Estimates, from a fitted model

# ML-estimated formation enthalpy [eV/atom]; ML-estimated room-temperature thermal conductivity [W/(m K)]
K₇AgPd₃Br₂Cl₁₈: -1.3 0.69
platinum oxide Pt₃O: -0.11 17.5
KH₂Cl₃: -1.3 1.43
Pr₃Ga₁₁ intermetallic: -0.55 20.8
calcium oxide Ca₂O₆: -1.7 2.62
iron manganese telluride Fe₀.₈₅Mn₀.₁₅Te₀.₉₂: -0.19 1.87
orthorhombic CaAl intermetallic [Cmcm]: -0.30 30.2
Mn₂Nd intermetallic: -0.04 3.52